Surrogate-model predictions

Crystal & Method & Remark & Work of separation (WoS) [J m-2] \\
\hline
orthorhombic Rb2Se3(010) deposited on orthorhombic strontium stannate (010) & ML-estimated r2SCAN+rVV10 & - & 0.88 \\
hexagonal zirconium(0001) deposited on rhombohedral zinc carbonate (10-14) & ML-estimated r2SCAN+rVV10 & this method failed a lab check: work of separation & 1.81 \\
orthorhombic cobalt monoboride (110) deposited on cubic gallium phosphide (100) & ML-estimated r2SCAN+rVV10 & this method failed a lab check: work of separation & 2.59 \\
cubic barium stannate (110) deposited on half-Heusler VFeSb(110) & ML-estimated r2SCAN+rVV10 & - & 2.47 \\
cubic barium fluoride (110) deposited on orthorhombic bismuth vanadate (010) & ML-estimated r2SCAN+rVV10 & - & 0.48 \\
cubic titanium nitride (100) deposited on monoclinic neodymium diselenide (100) & ML-estimated r2SCAN+rVV10 & this method failed a lab check: work of separation & 0.99 \\
orthorhombic V2B3(010) deposited on orthorhombic strontium zirconate (010) & ML-estimated r2SCAN+rVV10 & this method failed a lab check: work of separation & 3.59 \\
cubic trimolybdenum silicide (110) deposited on α-Po(100) & ML-estimated r2SCAN+rVV10 & - & 2.94 \\